1. Gd2Mg2O5 (space group R-3m): ML-r2SCAN CBM effective mass 1.70 mₑ
2. BeF2(10-11) with a Ca3SiO(110) overlayer: ML-r2SCAN+rVV10 with HSE06 band edges hole barrier from Ca3SiO into BeF2 7.04 eV
3. Ti7Mo(CO3)16 (space group P-1), Nb_{Mo} defect: ML-r2SCAN with HSE06 band edges (remark: further charges may be stable) transition level ε(0/−) measured from the VBM 2.15 eV
4. HfSiO4(110) with a MgAl2C2(0001) overlayer: ML-r2SCAN+rVV10 with HSE06 band edges hole barrier from MgAl2C2 into HfSiO4 5.00 eV
5. junction between PbSnO3 and AgTaO3, pseudomorphic on Ba0.5Pb0.5SnO3(001): an ML model of a dielectric-dependent hybrid with spin–orbit coupling (remark: this method failed a lab check) electron barrier from PbSnO3 into AgTaO3 0.27 eV
6. Ac2Be2O5 (space group C2/c): ML-HSE06 electronic dielectric constant 3.89
7. (101)-oriented SrMnGe surface (space group P4/nmm), from the bulk band edges: ML-r2SCAN ionisation energy 2.78 eV
8. Ca2Fe21S6 (space group Fm-3m): ML-r2SCAN estimated bandgap 0.00 eV
9. Ba2Ca3Sb4 (space group P3m1): ML-r2SCAN+rVV10 hole eff. mass 0.71 mₑ
10. Y6WO12(11-20) grown on LaScO3(100): ML-r2SCAN+rVV10 (remark: this method failed a lab check) work of separation W_sep 1.36 J/m^2
11. LaAlO3 (space group R-3c), Zr on La's site: ML-HSE06 (remark: further charges may be stable) transition level ε(+/0) measured from the VBM 4.53 eV
12. amorphous Si70C26Sr4 at 2.149 g/cm³: ML-r2SCAN+rVV10 (remark: a learned potential made the glass) formation energy per atom (E_form) 0.26 eV per atom
13. BAs(110)/CaAu5 interface: ML-r2SCAN with HSE06 band edges (remark: this method failed a lab check) electron barrier height 1.47 eV
14. CaS(100) with a LiNbO2(0001) overlayer, fit 2: ML-r2SCAN+rVV10 with HSE06 band edges hole barrier from LiNbO2 into CaS 2.66 eV
15. amorphous (SnO2)0.866(In2O3)0.031(ZnO)0.052(BaO)0.052: ML-r2SCAN+rVV10 (remark: a learned potential made the glass) mass density ρm 6.48 g/cm^3
16. Mn2Si2O5(TeO3) (space group Cm): ML-r2SCAN+U (remark: without LO-TO splitting) highest phonon wavenumber at q = 0 (without LO–TO splitting) 1065 cm^-1
17. FeCuGe (space group P4/nmm), (001) surface: ML-r2SCAN electron work function 4.54 eV
18. (001)-oriented Mg9Ni3Pd4O16 surface (space group Pnma): ML-r2SCAN surface energy 1.00 J/m^2
19. amorphous Sr44Se56: ML-r2SCAN with HSE06's shift (remark: a learned potential made the glass; this method failed a lab check) estimated Tauc bandgap Eg 2.74 eV
20. silver indium selenide (AgInSe2) (space group Pmn2_1): ML-HSE06 estimated bandgap 0.31 eV
21. GaPdSn2 (space group C2/m): ML-r2SCAN plasma frequency ωp 6.05 eV
22. Ba4AlCo3F18 (space group Pna21), at 300 K: ML-r2SCAN isotopically pure κph 0.89 W/mK
23. Al2O3(0001) (corundum structure)–Rh(001) interface: ML-r2SCAN+rVV10 with HSE06 band edges electron barrier height 5.43 eV
24. amorphous Bi67Ba22Hf11 oxide: ML-r2SCAN (remark: a learned potential made the glass) static dielectric constant 19.3